Estimated by a model fitted to DFT

cubic Bi$_2$Ir$_2$O$_7$(111) grown on rhombohedral CsICl$_2$(01-12) by ML-estimated r²SCAN+rVV10 (remark: this method failed a lab check: work of separation) → work of separation 0.98 J/m²
Ni(001)–Al-terminated Ti$_2$AlC(0001) (211 MAX structure) interface by ML-estimated r²SCAN+rVV10 (remark: this method has passed no lab check, and failed one on pairs that react) → work of separation 4.68 J/m²